CoAl (110)/RuSi (110) (caesium chloride structure) interface; ML-r²SCAN+rVV10; interface distance d_int: 2.04 Å
CuCdAsO4 (R-3); ML-r²SCAN shifted to the HSE06 gap; ideal solar cell efficiency η (thickness L = 0.5 μm, direct absorption): 19.6 %